Estimates, from a fitted model

ML-estimated band gap [electronvolts]
C2/c Nd0.95Gd0.05B3O6 is 6.87
Cs2CoO2 is 2.39
Gd3.5Sc0.5S6 is 2.05
KO7VW2 is 1.07
W3O10 is 2.68
Tl0.05Ga0.95BO3 is 5.22
Mo0.05Ti0.95S2 is 0.68
Ba2MgP2 is 1.37